NiNb₄Te₄ [Pbam] by ML-r2SCAN+rVV10, from the Fermi surface -> mean plasma energy ħω_p 1.60 eV
SrCa3Pt [P63/mmc] by ML-r2SCAN meta-GGA -> free-carrier plasma frequency 2.63 eV